A fitted model's guesses:

ML-r²SCAN predicts that LiTiOF3 (#4) has a predicted electronic band gap of 3.85 eV. ML-GGA-PBEsol predicts that NpAl14Cu7Ir7 (#225) has a predicted electronic band gap of 0.00 eV. ML-r²SCAN gives Sr3Cr2NiPd (#21) a predicted electronic band gap of 0.00 eV. ML-r²SCAN predicts that Pd3VSe4 (#15) has a predicted electronic band gap of 0.00 eV.